Machine-learning estimates, not calculations

DyCl3 (001)/NaInSe2 (10-14) stack by ML-r2SCAN+rVV10 -> work of separation 0.26 J m-2
I4/mmm Sr4P2O(001) on P42/mcm AgTaF6(110) by ML-r2SCAN+rVV10 -> work of separation 0.62 J m-2
GaAsO4 (0001)/SrMg2Bi2 (0001) stack by ML-r2SCAN+rVV10 -> work of separation 2.3 J m-2
NdGa2 (10-11)/AgLaOS (102) stack by ML-r2SCAN+rVV10 (remark: this method failed a lab check: work of separation) -> work of separation 1.51 J m-2
P6/mmm TiB2(0001) on P21212 Pd7Se4(110) by ML-r2SCAN+rVV10 -> work of separation 4.55 J m-2
WC (10-11)/MoC (11-20) stack by ML-r2SCAN+rVV10 -> work of separation 5.05 J m-2
Nb5Si3 (101)/Sr4P2O (101) stack by ML-r2SCAN+rVV10 (remark: this method failed a lab check: work of separation) -> work of separation 1.59 J m-2
PaAs (100)/HfTe3 (001) stack by ML-r2SCAN+rVV10 -> work of separation 1.1 J m-2
La2O2S (0001)/MgCN2 (01-12) stack by ML-r2SCAN+rVV10 -> work of separation 0.65 J m-2
Ru (0001)/Sr-terminated cubic perovskite-type SrVO3 (001) interface by ML-r2SCAN+rVV10 (remark: this method has passed no lab check, and failed one on pairs that react) -> work of separation 1.27 J m-2
Ag (111)/cubic CdS (100) stack by ML-r2SCAN+rVV10 (remark: this method failed a lab check: work of separation) -> work of separation 0.86 J m-2
TaO2 (100)/Mo3Si (100) stack by ML-r2SCAN+rVV10 -> work of separation 2.75 J m-2